a-As14Se41Ge45
functional: an ML model of a learned potential
density ρ: 4.64 g/cm3

CaMnP2O7 (#14), neutral vacant O site (VO), O-rich conditions
functional: ML-r2SCAN+U
defect formation enthalpy ΔH_f: 4.61 eV

amorphous 49.7SiO2–27.1ZrO2–13B2O3–10.2GeO2 (mol%)
functional: ML-r2SCAN with HSE06's shift
remark: a learned potential made the glass; this method failed a lab check
predicted E_Tauc: 5.88 eV

Rb2MgSnTe4 (I-4), (310) surface
functional: ML-r²SCAN
E_surf: 0.25 J m-2

Ca2MgZn2As2O2 (#139)
functional: ML-r²SCAN
average linear thermal expansion coefficient at room temperature: 16.1 ppm/°C

diamond(110) contacted by ScPt
functional: ML-r²SCAN
interface energy: 3.55 J m-2

NaPO2F2 (P-1), neutral O vacancy, O-rich
functional: ML-r2SCAN+U
defect formation enthalpy ΔH_f: 3.98 eV

film of gold(111) on calcium zirconate (100)
functional: ML-r2SCAN+rVV10 with HSE06 band edges
remark: this method failed a lab check
n-type Schottky barrier: 2.48 eV

AlAs0.1875Sb0.8125/InAs0.125P0.875 on GaSb(001)
functional: ML-HSE06+SOC
remark: this method failed a lab check
valence-band offset (first layer minus the second layer): 0.31 eV

amorphous Sc69Si31 oxynitride with 22% N
functional: ML-r²SCAN
remark: a learned potential made the glass
predicted electronic band gap taking tail states into account: 3.24 eV

(101) Rb2TeO4 surface (#14), from the bulk band edges
functional: ML-HSE
ionisation energy: 6.62 eV

Cs4ZnSbAs (#160)
functional: ML-r²SCAN
predicted E_gap: 1.11 eV

Ca3SiIn2 (#123)
functional: ML-r²SCAN
predicted E_gap: 0.00 eV

RbSrCrO4 (P21/m)
functional: ML-r2SCAN+U
m_e*: 8.2 m_e

amorphous Si40B28Al17As15 oxide
functional: ML-r2SCAN with HSE06's shift
remark: a learned potential made the glass; this method failed a lab check
predicted E_Tauc: 5.88 eV

CaMg5Ta2O2N6 (#44)
functional: ML-r²SCAN
ε_∞: 6.67

(110) CaSiN2 surface (#122), from the bulk band edges
functional: ML-r²SCAN
ionisation energy: 4.59 eV

C6H10MnN8Te (P-1)
functional: ML-r2SCAN+rVV10
hole effective mass m_h*: 9.8 m_e

hafnium disilicide (010) deposited on HfRu(110)
functional: ML-r2SCAN+rVV10
remark: this method failed a lab check
work per unit area to separate the interface into two free surfaces: 4.42 J m-2

SrCaCdBiAs (#36)
functional: ML-r2SCAN+rVV10
K_0: 41.7 GPa

Ba2ZrTiS6 (#8), Sm at the Ti position (SmTi)
functional: an ML model of the study of a defect (r2SCAN, against HSE06's band edges)
remark: further charges may be stable
E_form (mid-gap Fermi level, growth conditions favoring the defect): 1.43 eV

CuZn(110)/aluminum fluoride (10−10) (rhombohedral trifluoride type) interface
functional: ML-r2SCAN+rVV10
remark: this method failed a lab check
reversible work per unit area to separate the interface into two free surfaces: 0.21 J m-2

ScGa7N8 (#8), interstitial Ca (Ca_i)
functional: an ML model of the study of a defect (r2SCAN, against HSE06's band edges)
remark: further charges may be stable
E_form (mid-gap Fermi level, growth conditions favoring the defect): 4.06 eV

InSc8Ta8C12Br8 (#164)
functional: ML-r²SCAN
ΔH_f: -1.09 eV/atom

amorphous Co58Mg42 oxide
functional: ML-r2SCAN+rVV10
remark: a learned potential made the glass
ΔE_form: -2.13 eV/atom

amorphous 74.3HfO2–19.8Y2O3–6WO3 (mol%)
functional: ML-r2SCAN+rVV10
remark: a learned potential made the glass
density ρ: 7.98 g/cm3

Be2SnGeN2O2 (#1), temperature: 300
functional: ML-r²SCAN
isotope-pure κ_ph at room temperature, averaged over directions (BTE, r2SCAN): 18.6 W/(m K)

BaGe4O9 (Pca21)
functional: ML-r²SCAN
ε_s: 10.7

ScGaAl2 (#63), neutral vacant Al site (VAl), Al-rich conditions
functional: ML-r²SCAN
defect formation enthalpy ΔH_f: 0.93 eV

β-Al0.75In0.5Ga0.75O3/β-Al1.25In0.25Ga0.5O3 on β-Al2O3(001)
functional: an ML model of a dielectric-dependent hybrid+SOC
remark: this method failed a lab check
valence-band offset (first layer minus the second layer): 0.40 eV

Be35RhO36 (#156)
functional: ML-r²SCAN
electronic part of the relative permittivity at the r²SCAN level: 3.24

In0.8125Al0.1875As/In0.3125Ga0.6875As on In0.232Ga0.768As(110)
functional: ML-HSE06+SOC
remark: this method failed a lab check
valence-band offset (first layer minus the second layer): 0.11 eV